{"compound": "GeTe(100) (Fm-3m) contacted by Bi4Se3(0001) (R-3m)", "method": "ML-r²SCAN+rVV10 with HSE06 band edges", "remark": "this method failed a lab check", "Schottky barrier height for electrons [eV]": 0.38}
{"compound": "amorphous Hf0.79Zr0.12Y0.07Ti0.02O1.965", "method": "ML-r²SCAN+rVV10", "remark": "a learned potential made the glass", "formation energy [eV per atom]": -3.74}